Estimates for ideal, clean interfaces

Compound  Theory  Remark  W_sep [J/m^2]
I4/mmm Hf3Te2 (001)/F-43m BeSe (100) interface  ML-r²SCAN+rVV10  this method failed a lab check: work of separation  0.45
Pm-3m PrHg (100)/Fd-3m LaRh2 (100) interface  ML-r²SCAN+rVV10  -  3.44
rock salt-type LiCl (001)–Al3Sc (111) interface  ML-r²SCAN+rVV10  this method failed a lab check: a work of adhesion's change between two substrates  0.33
CuAu(101) on BiOCl(001) (matlockite structure)  ML-r²SCAN+rVV10  this method failed a lab check: a work of adhesion's change between two substrates  0.43
Fm-3m Th (111)/P6_3/mmc Os (0001) interface  ML-r²SCAN+rVV10  -  4.29
Fd-3m TiW (100) [bcc (100)]/I4/mmm SrO2 (001) interface  ML-r²SCAN+rVV10  this method failed a lab check: work of separation  6.78
R-3m BaGeF6 (11-20)/P-3m1 BaMg2Bi2 (0001) interface  ML-r²SCAN+rVV10  -  0.53
P-31c Ti3O (0001)/Fm-3m Ag (111) interface  ML-r²SCAN+rVV10  -  3.55
Zr-ended 211 MAX-type Zr2SnC (0001)–Pt3Sn (111) interface  ML-r²SCAN+rVV10  this method has passed no lab check, and failed one on pairs that react  4.61
Pnma PtGe (001)/P-3m1 Sm2O2S (01-11) interface  ML-r²SCAN+rVV10  this method failed a lab check: work of separation  0.9
Fm-3m Rh (100)/P4mm PbTiO3 (100) interface  ML-r²SCAN+rVV10  this method failed a lab check: work of separation  1.82
C2/m Nb2Se (001)/P4/mcc TaTe4 (100) interface  ML-r²SCAN+rVV10  -  0.68
P6_3/mcm Hf5Si3 (0001)/P-6m2 WN (10-12) interface  ML-r²SCAN+rVV10  -  4.27
Fm-3m Co (111)/I4/mmm Ba2ZnN2 (001) interface  ML-r²SCAN+rVV10  this method failed a lab check: work of separation  1.01
Pm-3m LaZn (110)/P4/mmm NbIr (100) interface  ML-r²SCAN+rVV10  -  3.71
Pbcm TlF (100)/P6_3mc ZnO (10-10) interface  ML-r²SCAN+rVV10  -  0.58
C2/m CuAl (001)/Pm-3m ScRh3 (100) interface  ML-r²SCAN+rVV10  -  5.52
I4/mmm In (101)/Pm-3m BaMoO3 (110) interface  ML-r²SCAN+rVV10  -  0.79
P-4m2 InGaSb2(100) [zincblende (110)] on I-42d CuInTe2(103)  ML-r²SCAN+rVV10  -  0.7
Fm-3m Ni (111)/Pnma NiGe (001) interface  ML-r²SCAN+rVV10  -  3.3
P4/mmm MnPt(001) on I4/mcm CoSn2(101)  ML-r²SCAN+rVV10  -  2.61
thortveitite-type Sc2Si2O7 (110)–NiAl (110) interface  ML-r²SCAN+rVV10  this method failed a lab check: a work of adhesion's change between two substrates  0.78
TiAl-ended antiperovskite-type Ti3AlC (001)–Y (0001) interface  ML-r²SCAN+rVV10  this method has passed no lab check, and failed one on pairs that react  2.49
TaN-ended ε-Fe2N-type Ta2N (10−11)–Ru (0001) interface  ML-r²SCAN+rVV10  this method has passed no lab check, and failed one on pairs that react  3.67